Provenance: each value below was estimated by a machine-learned model emulating the named method, and none was calculated or measured. Some random noise has been added.

The estimated HSE06 hybrid DFT data give the stepwise interstitial binding energy for a vacancy whose nearest neighbours include two Al in α-Ge after capturing the Zn_i defect (remark: all defects neutral) as 3.3 eV.
Estimated HSE06 hybrid DFT predicts the association energy (neutral pair from neutral constituents, positive = bound) for interstitial Mn next to interstitial Zr in diamond-cubic Ge (Fd-3m) to be about 2.1 eV.
Our estimated HSE06 hybrid DFT estimate of the binding energy (positive if they attract) (between neutral defects) for the Co-B pair (Co_Si–B_Si) in zinc-blende Si₀.₅Ge₀.₅ (ordered alloy phase) is 0.0 eV.
In estimated HSE06 hybrid DFT, the interstitial trapping energy associated with the complex formed when the C_i defect joins the vacancy-dopant cluster Zn2V in diamond-cubic Ge (Fd-3m) (remark: all defects neutral) is 4.02 eV.
Checked the estimated HSE06 hybrid DFT binding energy E_b for neutral pair from neutral constituents (isolated defects minus complex) for Br on Ge's site next to Li on Ge's site in zinc-blende SiGe (F-43m, an ordered alloy) and got 3.07 eV.
The predicted binding energy (energy released on pairing) for neutral pair from neutral constituents for Sb on Si's site next to Zn on Ge's site in zinc-blende SiGe (F-43m, an ordered alloy), using estimated HSE06 hybrid DFT, is 1.6 eV.
Property: binding energy (positive if they attract) (between neutral defects); system: a complex of Si-site Pd and Si-site P in zincblende SiGe (F-43m, no. 216, ordered arrangement of the alloy atoms); estimated HSE06 hybrid DFT value: 1.3 eV.
For the palladium–zinc complex (Pdᵢ–Znᵢ) in silicon (Si), we find the estimated HSE06 hybrid DFT pair binding energy for neutral defects (positive = bound) to be 0.9 eV.
At the estimated HSE06 hybrid DFT level, the total binding energy (neutral cluster relative to all its separate neutral parts, positive if bound) for a cluster of two Mg and two C substituted next to a vacancy in diamond-cubic Ge (Fd-3m) is 1.7 eV.
Based on estimated HSE06 hybrid DFT, the E_bind (positive if bound) for neutral defects for an O_Ge-Mn_Ge pair in zinc blende SiGe (F-43m, alloy with ordered site occupancy) is estimated at 1.61 eV.
For the pairing energy (neutral pair from neutral constituents, > 0 is attractive) for the complex formed by gold at an interstitial site and chromium at an interstitial site in Ge, the estimated HSE06 hybrid DFT value is about 0.7 eV.
For an interstitial Mn atom trapped by a cluster of two C substituted next to a vacancy in silicon, the capture energy (drop in energy on adding one neutral interstitial to the neutral cluster) expected from estimated HSE06 hybrid DFT is 3.33 eV.
The estimated HSE06 hybrid DFT data give the cluster binding energy (isolated neutral vacancy and dopants minus the neutral cluster) for a complex of one vacancy and one Be and two Ge on adjoining lattice sites in diamond cubic Si (Fd-3m) as 2.5 eV.
Result for interstitial Fe held at the In3V cluster in diamond-cubic Ge (Fd-3m), estimated HSE06 hybrid DFT level, attachment energy (one extra neutral interstitial joining a neutral cluster, positive if bound): 2.14 eV.
The capture energy (drop in energy on adding one neutral interstitial to the neutral cluster) that estimated HSE06 hybrid DFT assigns to an extra Li atom between lattice sites added to a complex of one vacancy and one Al on adjoining lattice sites in diamond-cubic germanium (Fd-3m) is about 1.7 eV.
